Machine-learning estimates for real and hypothetical materials (not calculations):

[ML-r²SCAN+rVV10] NaSc3Se4S (P1) (remark: without LO-TO splitting): top zone-centre optical mode = 325 cm⁻¹